Estimates, from a fitted model

ML-estimated elastic constant c11 [GPa]
CaMnMo: 120
Eu<sub>0.8</sub>Sr<sub>0.2</sub>S: 120
Sc<sub>6</sub>CdSe<sub>10</sub>: 90
Pb<sub>0.9</sub>Cd<sub>0.1</sub>Te: 100
LaGe<sub>3</sub>As<sub>3</sub>: 110
NiClCu2: 120
NaCdF3: 120
H<sub>0.06</sub>Cd<sub>0.94</sub>: 90
Ni2Pr2Fe4O11: 260
Sr3Co2(GeO4)3: 180
BaNaCl3: 49
PdBr<sub>4</sub>: 24
Sr<sub>3</sub>BaTa<sub>2</sub>O<sub>9</sub>: 180
Fe0.26Ni3.74: 260
CoMoPt: 400
NaCl<sub>0.15</sub>I<sub>0.85</sub>: 31
Rb2NbBr2Cl5: 17
Ca(HSe)2: 42
VGe2: 260
Dy0.9Y0.1: 71
NbB<sub>1.379</sub>S<sub>0.591</sub>: 390
Na<sub>2</sub>TaHSO<sub>7</sub>: 90
CrCoO: 290
Eu<sub>0.3</sub>La<sub>0.7</sub>Ge<sub>0.94</sub>: 100
Zr<sub>5</sub>Pd<sub>4</sub>Sn: 180
F5K3Mg: 77
YBi<sub>12</sub>Ru<sub>4</sub>: 120
Mo<sub>3</sub>Sb<sub>6.59</sub>Te<sub>0.41</sub>: 180
TlH: 35
Sr<sub>3</sub>NiSb<sub>2</sub>O<sub>9</sub>: 230
Sn<sub>2</sub>Si: 90
CoIF: 73